Machine-learning estimates, not calculations

formula; symmetry; system; functional; result
4H-SiC; P63mc; first-neighbour pair formed by one Zn atom in place of a host C atom and the Ni_Si substitutional defect; surrogate HSE06; complex binding energy with E_F at the valence band's top 1.9 eV
α-quartz SiO2; -; gallium at a silicon site beside substitutional bromine on the oxygen sublattice; surrogate HSE06; binding energy associated with Br_O(+1) + Ga_Si(-1) → Br_O–Ga_Si(0) 2.04 eV
crystalline InGaZnO4, with Ga and Zn ordered in rows; -; first-neighbour pair formed by N at an interstitial site and one Na atom in place of a host Zn atom; surrogate HSE06; binding energy (positive if they attract) (Fermi level at the valence band's top) 1.09 eV
wurtzite AlN; -; nearest-neighbor pair of Ga substituting for Al and C at an Al site; surrogate HSE06; complex binding energy with E_F at the conduction band's bottom 0.24 eV
hafnon, HfSiO4; -; phosphorus substituting for silicon next to rhenium at a hafnium site; ML-predicted HSE06; binding energy in the neutral charge state 1.99 eV
ZB GaAs; -; one Ag atom in place of a host Ga atom adjacent to Al at a site normally held by Ga; ML-HSE06; binding energy (positive if they attract) (Ag_Ga(0) + Al_Ga(0) → Ag_Ga–Al_Ga(0)) 0.03 eV
CuAu-I ordered InGaAs2; P-4m2; Zn on the Ga sublattice immediately neighbouring one Cu atom in an interstitial position, an ordered alloy; ML-predicted HSE06; binding energy in the neutral charge state 1.09 eV
monoclinic ZrO2; P21/c; Be-on-Zr substitution next to interstitial Co; surrogate HSE06; energy released by the reaction Be_Zr(-2) + Co_i(+2) → Be_Zr–Co_i(0) 2.2 eV